{"compound": "MgGe2", "space_group": "I4/mmm", "method": "ML-r²SCAN, quasi-harmonic to first order", "direction-averaged linear expansion coefficient αL(300 K) computed with the r2SCAN functional [ppm/K]": 22.5}